Cd0.125Mg0.875Te/CdSe on CdTe(001) by ML-HSE06 with spin–orbit coupling (remark: this method failed a lab check) -> conduction-band edge of CdSe above that of Cd0.125Mg0.875Te -1.56 eV
Ga0.6875Al0.3125N/Al0.8125In0.1875N heterostructure on a (0001) GaN substrate by ML-HSE06 with spin–orbit coupling (remark: this method failed a lab check) -> conduction-band edge of In0.1875Al0.8125N above that of Al0.3125Ga0.6875N -0.04 eV
In0.3125Ga0.6875P/AlAs on In0.125Ga0.875As(001) by ML-HSE06 with spin–orbit coupling (remark: this method failed a lab check) -> conduction-band edge of AlAs above that of In0.3125Ga0.6875P -0.07 eV
Ge0.6875Si0.3125/Sn0.03125Si0.96875 heterostructure on a (001) Si0.5Ge0.5 substrate by ML-HSE06 with spin–orbit coupling (remark: this method failed a lab check) -> conduction-band edge of Si0.96875Sn0.03125 above that of Si0.3125Ge0.6875 -0.50 eV
Ga0.4375In0.5625P/Ga0.4375In0.5625As heterostructure on a (001) InP substrate by ML-HSE06 with spin–orbit coupling (remark: this method failed a lab check) -> conduction-band edge of In0.5625Ga0.4375As above that of In0.5625Ga0.4375P -0.49 eV
ZnS0.25Te0.75/Cd0.875Mg0.125S on InP(001) by ML-HSE06 with spin–orbit coupling (remark: this method failed a lab check) -> conduction-band edge of Cd0.875Mg0.125S above that of ZnS0.25Te0.75 -0.88 eV
Ge0.5Si0.5/Sn0.0625Si0.9375 heterostructure on a (110) GaP substrate by ML-HSE06 with spin–orbit coupling (remark: this method failed a lab check) -> conduction-band edge of Si0.9375Sn0.0625 above that of Si0.5Ge0.5 -0.23 eV
Zn0.25Cd0.75Te/InSb on InSb(110) by ML-HSE06 with spin–orbit coupling (remark: this method failed a lab check) -> conduction-band edge of InSb above that of Zn0.25Cd0.75Te -0.48 eV
Si0.90625Sn0.09375/In0.375Ga0.625As on Si0.875Ge0.125(001) by ML-HSE06 with spin–orbit coupling (remark: this method failed a lab check) -> conduction-band edge of In0.375Ga0.625As above that of Si0.90625Sn0.09375 0.11 eV
GaAs/Cd0.0625Zn0.9375Se heterostructure on a (001) GaSb substrate by ML-HSE06 with spin–orbit coupling (remark: this method failed a lab check) -> conduction-band edge of Zn0.9375Cd0.0625Se above that of GaAs 0.44 eV
In0.8125Ga0.1875As0.4375P0.5625/ZnS on GaAs(001) by ML-HSE06 with spin–orbit coupling (remark: this method failed a lab check) -> conduction-band edge of ZnS above that of In0.8125Ga0.1875As0.4375P0.5625 0.54 eV
GaSb0.75As0.25/ZnSe0.625S0.375 heterostructure on a (110) In0.49Ga0.51As substrate by ML-HSE06 with spin–orbit coupling (remark: this method failed a lab check) -> conduction-band edge of ZnS0.375Se0.625 above that of GaAs0.25Sb0.75 -0.32 eV
Al0.4375Ga0.5625As0.6875P0.3125/Ga0.6875Al0.3125As heterostructure on a (001) InAs substrate by ML-HSE06 with spin–orbit coupling (remark: this method failed a lab check) -> conduction-band edge of Al0.3125Ga0.6875As above that of Al0.4375Ga0.5625As0.6875P0.3125 -0.12 eV
AlSb0.5As0.5/In0.8125Al0.0625Ga0.125As0.375Sb0.625 heterostructure on a (001) In0.375Al0.625As substrate by ML-HSE06 with spin–orbit coupling (remark: this method failed a lab check) -> conduction-band edge of In0.8125Al0.0625Ga0.125As0.375Sb0.625 above that of AlAs0.5Sb0.5 -0.49 eV
Ga0.75Al0.25As/AlP0.625As0.375 heterostructure on a (001) GaAs substrate by ML-HSE06 with spin–orbit coupling (remark: this method failed a lab check) -> conduction-band edge of AlAs0.375P0.625 above that of Al0.25Ga0.75As -0.38 eV
GaSb/Zn0.5625Hg0.4375S heterostructure on a (001) Zn0.25Cd0.75Se substrate by ML-HSE06 with spin–orbit coupling (remark: this method failed a lab check) -> conduction-band edge of Hg0.4375Zn0.5625S above that of GaSb -0.88 eV
In0.25Ga0.75Sb/Hg0.625Zn0.375Se on AlP(001) by ML-HSE06 with spin–orbit coupling (remark: this method failed a lab check) -> conduction-band edge of Hg0.625Zn0.375Se above that of In0.25Ga0.75Sb -0.63 eV
Ga0.75In0.25P/AlSb heterostructure on a (001) InP substrate by ML-HSE06 with spin–orbit coupling (remark: this method failed a lab check) -> conduction-band edge of AlSb above that of In0.25Ga0.75P 0.40 eV
Zn0.625Mg0.375S0.6875Te0.3125/Al0.6875Ga0.3125As0.6875Sb0.3125 heterostructure on a (001) InP substrate by ML-HSE06 with spin–orbit coupling (remark: this method failed a lab check) -> conduction-band edge of Al0.6875Ga0.3125As0.6875Sb0.3125 above that of Zn0.625Mg0.375S0.6875Te0.3125 0.26 eV
Mg0.3125Zn0.6875O/Al0.5Ga0.5N on Al0.1875Ga0.8125N(10−10) by ML-HSE06 with spin–orbit coupling (remark: this method failed a lab check) -> conduction-band edge of Al0.5Ga0.5N above that of Mg0.3125Zn0.6875O 0.50 eV
In0.125Al0.375Ga0.5As/In0.5Al0.25Ga0.25As heterostructure on a (001) In0.82Al0.18As substrate by ML-HSE06 with spin–orbit coupling (remark: this method failed a lab check) -> conduction-band edge of In0.5Al0.25Ga0.25As above that of In0.125Al0.375Ga0.5As -0.23 eV
In0.25Ga0.75As0.75Sb0.25/In0.9375Ga0.0625As0.4375P0.5625 on InAs(001) by ML-HSE06 with spin–orbit coupling (remark: this method failed a lab check) -> conduction-band edge of In0.9375Ga0.0625As0.4375P0.5625 above that of In0.25Ga0.75As0.75Sb0.25 0.06 eV
In0.0625Al0.1875Ga0.75N/Ga0.6875Al0.3125N heterostructure on a (0001) GaN substrate by ML-HSE06 with spin–orbit coupling (remark: this method failed a lab check) -> conduction-band edge of Al0.3125Ga0.6875N above that of In0.0625Al0.1875Ga0.75N 0.33 eV
Ge0.9375Si0.0625/In0.8125Al0.1875As0.9375P0.0625 heterostructure on a (110) Si substrate by ML-HSE06 with spin–orbit coupling (remark: this method failed a lab check) -> conduction-band edge of In0.8125Al0.1875As0.9375P0.0625 above that of Si0.0625Ge0.9375 -0.33 eV